Machine-learning estimates, not calculations

- Ti₅Si₃(101̄0) on a Mn₅Ge₃(101̄0) substrate: estimated r2SCAN+rVV10 work of separation 3.95 J/m²
- Fm-3m VN(100) on Fm-3m ScSb(100): estimated r2SCAN+rVV10 work of separation 1.2 J/m²
- hexagonal MoTe₂(0001) on a Mg₂Sn(111) substrate: estimated r2SCAN+rVV10 work of separation 0.46 J/m²
- ScGe₂(010) on a LuS(100) substrate: estimated r2SCAN+rVV10 work of separation 2.72 J/m²